{"compound": "GaN/a-Tm0.8Nb0.2O1.7 interface", "method": "ML-r2SCAN with hybrid band edges", "remark": "a learned potential made the glass; this method failed a lab check; 4f levels left out", "conduction band discontinuity ΔEc (positive if higher in Tm0.8Nb0.2O1.7) [eV]": 1.3}
{"compound": "Ge (100) (Fd-3m) covered by Te2O5 (100) (P21), coincidence cell 3", "method": "ML-r2SCAN+rVV10", "remark": "this method failed a lab check", "work of separation per unit area [J/m2]": 2.1}
{"compound": "hexagonal SiBiPd5Pb", "space_group": "No. 176", "method": "ML-r2SCAN", "shear modulus [GPa]": 29}
{"compound": "(Ga,Sc)Ox-inserted amorphous SiO2/HfO2 at a cation dose of 10.9×10¹⁴ cm⁻² (50% Ga, 50% Sc)", "method": "ML-r2SCAN", "remark": "a learned potential made the glass; this method failed a lab check; the HfO2 is largely crystalline", "Vt shift [V]": -0.03}